These calculated values have been blurred a little, so none is exact.

The approximate hybrid DFT (HSE06) prediction for the metastable trap depth E_c − E_t (3-/4-) of Sr on Zr's site next to Sr on Zr's site in monoclinic ZrO2 (P21/c) is 4.0 eV.
Modelling Ba substituting for Hf adjacent to Nb substituting for Hf (Ba_Hf–Nb_Hf) in monoclinic HfO₂ (remark: the host may rearrange around Ba_Hf–Nb_Hf(+1)) with approximate hybrid DFT (HSE06), one finds that the trap depth E_c − E_t (1+/1-) is about 3.84 eV.
Here the valence-band offset (Mo₀.₅W₀.₅Te₂ minus WTeS) for a vertical WTeS/Mo₀.₅W₀.₅Te₂ heterostructure of monolayers (remark: this method failed a lab check: barrier for holes) is given by approximate r²SCAN+rVV10 with HSE06 band edges as about 1.16 eV.
Method: approximate r²SCAN+rVV10; property: ideal work of separation; structure: Ni(001) deposited on CdF₂(111) (fluorite type) (remark: this method failed a lab check: a work of adhesion's change between two substrates); value: 0.48 J/m².
Within the approximate hybrid DFT (HSE06) approximation, the site energy inside Si₀.₅Ge₀.₅ with respect to that inside Ge for interstitial hydrogen at the interface of Si₀.₅Ge₀.₅ grown on (001)-oriented germanium (1.55 x 10^14 cm^-2) (remark: the alloy is an ordered stand-in) takes the value about -0.12 eV.
What does approximate r²SCAN+rVV10 give for the unrelaxed W_sep of ZrSiS/ML BiOI? about 0.12 J/m².
Turning to V_Si-mediated S_Si diffusion in Si (1+ charge state, unpaired electrons: 1) (remark: The lowest form's or the saddle's largest moves, in the smaller cell and then in HSE06, add up to over 0.8 Å, so HSE06's value is less sure), the approximate DFT (r2SCAN) energy at the top of the highest solute-atom jump amounts to 2.17 eV.
At the approximate r²SCAN with HSE06 band edges level, the E_c − E_F at the interface for the Ge(111)–MgIn interface (remark: this method failed its lab check) is 0.17 eV.
Property: trap level E_t − E_v (0/1-); system: B on Si's site next to Ga on Si's site in alpha-quartz SiO2 (P3221) (remark: the host may rearrange around B_Si–Ga_Si(0)); approximate PBE0 value: about 2.6 eV.
Within approximate DFT (r2SCAN), the dopant energy in bulk Ge relative to bulk Si₀.₂₅Ge₀.₇₅ for Sb in place of Ge or Si at the interface of Ge on Si0.25Ge0.75(001) (1.59×10¹⁴ per cm²) (remark: the alloy is an ordered stand-in) comes to 0.1 eV.
Within the approximate r²SCAN+rVV10 approximation, the unrelaxed W_sep for ZrTe₂/ML MoSSe (S side down) takes the value 0.28 J/m².
The relative energy (substituting for Ga in atomic layer 3 of GaN, vs. main interface site) obtained with approximate DFT (r2SCAN) for Ga- or In-site Be at the In₀.₂₅Ga₀.₇₅N-on-GaN(0001) interface (2.85 x 10^14 cm^-2) is 0.26 eV.
Result for V_La-mediated Si_La diffusion in hexagonal La₂O₃ (2- charge state) (remark: The lowest form's or the saddle's largest moves, in the smaller cell and then in HSE06, add up to over 0.8 Å, so HSE06's value is less sure), approximate hybrid DFT (HSE06) level, migration barrier in the (0 0 1) plane: about 2.36 eV.
Applied to Bi₂Ir₂O₇(110) [Fd3̄m] on top of RbAu(110) [Pm3̄m] (remark: this method failed a lab check: a barrier's change between two metals on one substrate), approximate r²SCAN+rVV10 with HSE06 band edges gives the E_c − E_F at the interface as -0.4 eV.
System: Si in place of Al or Ga at the interface of AlAs on GaAs(001) (1.56×10¹⁴ per cm²); functional: approximate hybrid DFT (HSE06); impurity energy difference (AlAs bulk minus GaAs bulk): about 0.11 eV.
Density functional theory with approximate DFT (r2SCAN) puts the E(solute at interface) − E(solute in bulk Si₀.₅Ge₀.₅) for Si₀.₅Ge₀.₅ on (001) Si with Sb substitution for either Ge or Si at the interface (0.84 x 10^14 cm^-2) (remark: the alloy is an ordered stand-in) at -0.1 eV.
